Estimates for ideal, clean interfaces

According to ML-r2SCAN+rVV10, the Mg(10-11)/Au(110) interface has an ideal work of separation (W$_{sep}$) of 2.79 J/m². According to ML-r2SCAN+rVV10, the TlBiTe$_{2}$(0001)/PtO$_{2}$(010) interface has an ideal work of separation (W$_{sep}$) of 1.19 J/m². According to ML-r2SCAN+rVV10, Cr(110) on LiF(110) (rock salt type) (remark: this method failed a lab check: a work of adhesion's change between two substrates) has a separation work of 0.93 J/m². At the ML-r2SCAN+rVV10 level, Pnma PtSi(011) on I4/mmm ZrH2(101) shows an ideal work of separation (W$_{sep}$) of 2.37 J/m². At the ML-r2SCAN+rVV10 level, the Pt(100)/Cu$_{2}$HgSiSe$_{4}$(010) interface (remark: this method failed a lab check: work of separation) shows an ideal work of separation (W$_{sep}$) of 1.96 J/m². According to ML-r2SCAN+rVV10, F-43m ScPdSb(100) on Fm-3m AgBr(100) has an ideal work of separation (W$_{sep}$) of 0.99 J/m². According to ML-r2SCAN+rVV10, the TaP(103)/PbTi$_{3}$O$_{7}$(001) interface (remark: this method failed a lab check: work of separation) has an ideal work of separation (W$_{sep}$) of 1.06 J/m². At the ML-r2SCAN+rVV10 level, R-3m Ti5Al2C3(0001) on Cmcm ZrTe5(010) shows an ideal work of separation (W$_{sep}$) of 2.32 J/m².